* tetragonal AlSb2H4F8 in P4_2/mbc: ML-r²SCAN+rVV10 modulus of rigidity 14 GPa
* tetragonal CuAg2Ge2Si3P6 in I-42m: ML-r²SCAN+rVV10 (remark: without LO-TO splitting) ω_max(Γ) 484 cm^-1
* GaSe monolayer on a Co(10-10) electrode: ML-r²SCAN+rVV10 unrelaxed work of separation W_sep 0.8 J/m^2
* trigonal Nb3VGa2C2 in P3m1: ML-DFT-r2SCAN ρ(300 K) 30 μΩ-cm